Estimates for ideal, clean interfaces

| crystal | theory | remark | ideal work of separation [J/m²] |
|---|---|---|---|
| film of Ir(111) (Fm-3m) on CdS(0001)B (P63mc) | ML-estimated r2SCAN+rVV10 | this method failed a lab check: work of separation | 2.16 |